Calculated results with some random noise added

| crystal | symmetry | system | theory | remark | result |
|---|---|---|---|---|---|
| diamond cubic Si | - | In-C pair (In(Si)–C(i)) | approximate HSE06 | - | association energy (> 0 is attractive) for neutral pair from neutral constituents 1.58 eV |
| cubic Y2O3 | Ia-3 | Si on Y's site next to a vacancy of O | approximate HSE06 | - | association energy (> 0 is attractive) for (Si(Y)-V(O))^2+ from Si(Y)^+ + V(O)^+ 0.4 eV |
| 4H-SiC | P63mc | B on Si's site next to Ga on Si's site | approximate HSE06 | - | association energy (> 0 is attractive) for (B(Si)-Ga(Si))^0 from B(Si)^0 + Ga(Si)^0 0.71 eV |
| α-Ge | - | N-S pair (N(Ge)–S(Ge)) | approximate HSE06 | - | association energy (> 0 is attractive) for Fermi level at the conduction band minimum 1.64 eV |
| HfSiO4 | I41/amd | P-vacancy pair (P(Si)–V(Si)) | approximate HSE06 | P_Si–v_Si(-3) may not be converged; P_Si–v_Si can rearrange into a lower defect; v_Si(-4) may not be converged; v_Si can rearrange into a lower defect | association energy (> 0 is attractive) for (P(Si)-V(Si))^3- from P(Si)^+ + V(Si)^4- 0.93 eV |
| alpha-GaN | - | Al-P pair (Al(Ga)–P(N)) | approximate HSE06 | - | association energy (> 0 is attractive) for Fermi level at the valence band maximum -0.36 eV |
| α-BeO | - | H-H pair (H(i)–H(i)) | approximate HSE06 | - | association energy (> 0 is attractive) for Fermi level in the middle of the gap 0.86 eV |
| alpha-quartz SiO2 | - | F-vacancy pair (F(O)–V(Si)) | approximate HSE06 | the host may rearrange around F_O(0) | association energy (> 0 is attractive) for neutral pair from neutral constituents 5.39 eV |
| o-HfO2 | Pca21 | Mg-Sr pair (Mg(Hf)–Sr(Hf)) | approximate HSE06 | the host may rearrange around Mg_Hf–Sr_Hf(0); the host may rearrange around Mg_Hf(0) | association energy (> 0 is attractive) for neutral pair from neutral constituents 1.73 eV |
| zinc-blende GaAs | F-43m | vacancy-H pair (V(As)–H(i)) | approximate HSE06 | v_As–H_i can rearrange into a lower defect; v_As can rearrange into a lower defect | association energy (> 0 is attractive) for neutral pair from neutral constituents 2.19 eV |
| zincite (ZnO) | - | Al-Na pair (Al(Zn)–Na(Zn)) | approximate HSE06 | a level of Na_Zn may be missing | association energy (> 0 is attractive) for Fermi level at the conduction band minimum 0.49 eV |
| zinc-blende BN | - | Mg-O pair (Mg(B)–O(N)) | approximate HSE06 | - | association energy (> 0 is attractive) for (Mg(B)-O(N))^0 from Mg(B)^- + O(N)^+ 1.65 eV |
| CuAu-I ordered InGaAs2 | P-4m2 | Si-H pair (Si(Ga)–H(i)), modeled as an ordered alloy | approximate HSE06 | Si_Ga–H_i(+2) can rearrange into a lower defect | association energy (> 0 is attractive) for (Si(Ga)-H(i))^2+ from Si(Ga)^+ + H(i)^+ -0.29 eV |
| monoclinic ZrO2 | - | Ti-F pair (Ti(Zr)–F(i)) | approximate HSE06 | Ti_Zr–F_i(+1) can rearrange into a lower defect; Ti_Zr–F_i(+1) is lower with its parts further apart; the host may rearrange around Ti_Zr–F_i(+1); a lower state of Ti_Zr–F_i(+1) may be missing; Ti_Zr–F_i can rearrange into a lower defect; the host may rearrange around Ti_Zr(+2); F_i(+1) can rearrange into a lower defect; F_i can rearrange into a lower defect | association energy (> 0 is attractive) for Fermi level at the host's own trapped hole's level 0.09 eV |
| beta-Ga2O3 | C2/m | Fe on Ga's site next to S on O's site | approximate HSE06 | - | association energy (> 0 is attractive) for (Fe(Ga)-S(O))^- from Fe(Ga)^- + S(O)^0 0.02 eV |
| C | Fd-3m | Sn on C's site next to interstitial H | approximate HSE06 | - | association energy (> 0 is attractive) for (Sn(C)-H(i))^0 from Sn(C)^0 + H(i)^0 0 eV |